Estimated by a model fitted to DFT

Compound	Functional	Remark	Work of separation [J/m²]
TeO3(11-20) [R-3c]/HfO2(100) [P42/nmc] junction	ML-predicted r2SCAN+rVV10	-	1.83
Cs2ZrCl6(110) [Fm-3m]/Ba2ZrS4(001) [I4/mmm] junction	ML-predicted r2SCAN+rVV10	-	0.22
Rh2P(111) [Fm-3m]/YRh2(111) [Fd-3m] junction	ML-predicted r2SCAN+rVV10	-	3.27
Fe(100) [Im-3m]/TbZn(110) [Pm-3m] junction	ML-predicted r2SCAN+rVV10	-	3.2
P2/c ScNbO4(010) on I-42d SiO2(001)	ML-predicted r2SCAN+rVV10	-	2.48
HoTl(100) [Pm-3m]/Hf5Te4(100) [I4/m] junction	ML-predicted r2SCAN+rVV10	-	1.6
Sb2TeSe2(0001) [R3m]/La2O3(0001) [P-3m1] junction	ML-predicted r2SCAN+rVV10	-	0.36
TiTe2(0001) [P-3m1]/VTc(110) [Pm-3m] junction	ML-predicted r2SCAN+rVV10	-	1.76
BiTi8O7(010) [Cmmm]/YGe3(010) [Cmcm] junction	ML-predicted r2SCAN+rVV10	-	2.1
Au(111) on Nb2C(01−11) (anti-CdI2 structure)	ML-predicted r2SCAN+rVV10	this method has passed no lab check, and failed one on pairs that react	3
Pd(111) on HfSi2(101) (C49 structure)	ML-predicted r2SCAN+rVV10	this method has passed no lab check, and failed one on pairs that react	4.18
ScB12(110) [Fm-3m]/TiIr3(110) [Pm-3m] junction	ML-predicted r2SCAN+rVV10	-	4.92
R3m InSe(0001) on P63/mmc MnTe(0001)	ML-predicted r2SCAN+rVV10	-	0.29
Pm-3m ZrRu(100) on I4/mcm Zr2Si(101)	ML-predicted r2SCAN+rVV10	-	4.72
Mo3Ga(111) [Pm-3n]/Tl2O(0001) [R-3m] junction	ML-predicted r2SCAN+rVV10	this method failed a lab check: work of separation	1.56
ScB2(0001) [P6/mmm]/Ti3AlN(100) [Pm-3m] junction	ML-predicted r2SCAN+rVV10	-	4.88
Pbcn FeAl3Si2(110) on P63/mmc Tl(10-11)	ML-predicted r2SCAN+rVV10	-	1.14
ScSe(100) [Fm-3m]/Bi2O3(10-1) [P21/c] junction	ML-predicted r2SCAN+rVV10	this method failed a lab check: work of separation	0.81
Fd-3m ScNi2(110) on Fm-3m Pt(110)	ML-predicted r2SCAN+rVV10	-	5.59
Pm-3m LuPd(110) on P42/mnm ZnF2(110)	ML-predicted r2SCAN+rVV10	this method failed a lab check: work of separation	1.73
Sr2Nb2O7(010) [Cmc21]/Si3N4(10-10) [P31c] junction	ML-predicted r2SCAN+rVV10	-	2.09
InTe(111) [Fm-3m]/ScB12(100) [Fm-3m] junction	ML-predicted r2SCAN+rVV10	-	1.48
Mo(110) deposited on CuAl2-type Ni2B(101)	ML-predicted r2SCAN+rVV10	this method has passed no lab check, and failed one on pairs that react	4.98
P4/nmm Ba2OTe(001) on P4/nmm AgLaOS(001)	ML-predicted r2SCAN+rVV10	-	0.91
BaAg2(011) [Imma]/Cu(100) [Fm-3m] junction	ML-predicted r2SCAN+rVV10	-	1.87
BaPd(111) [Cmcm]/Sn(100) [I41/amd] junction	ML-predicted r2SCAN+rVV10	-	1.52
BaAu2P4(001) [Fddd]/YOF(0001) [R-3m] junction	ML-predicted r2SCAN+rVV10	-	0.29
ZnTe(110) [F-43m]/FeGa3(001) [P42/mnm] junction	ML-predicted r2SCAN+rVV10	-	0.97
Ca(111) deposited on Fe2P-type Pd2Si(0001)	ML-predicted r2SCAN+rVV10	this method has passed no lab check, and failed one on pairs that react	2.25
Fd-3m La2Sn2O7(100) on Fm-3m HoN(100)	ML-predicted r2SCAN+rVV10	-	1.53
YZn(100) [Pm-3m]/Tm(0001) [P63/mmc] junction	ML-predicted r2SCAN+rVV10	-	2.65
LaTe(100) [Fm-3m]/TiO2(100) [P42/mnm] junction	ML-predicted r2SCAN+rVV10	this method failed a lab check: work of separation	1.61